Estimated by a model fitted to DFT

Q: What does surrogate r2SCAN+rVV10 give for P-3m1 Co2AlSi2(11-20) on Fm-3m Al(110)?
A: The work of separation W_sep is 2.3 J/m^2.

Q: What does surrogate r2SCAN+rVV10 give for a HoHg(111)/Ti5Te4(110) junction?
A: The work of separation W_sep is 1.5 J/m^2.

Task: estimate the surrogate r2SCAN+rVV10 result for a LaZn(110)/body-centered cubic tungsten(100) junction.
Answer: work of separation W_sep 3.9 J/m^2

Q: What does surrogate r2SCAN+rVV10 give for a palladium(111)/rubidium azide (100) junction (remark: this method failed a lab check: work of separation)?
A: The work of separation W_sep is 0.8 J/m^2.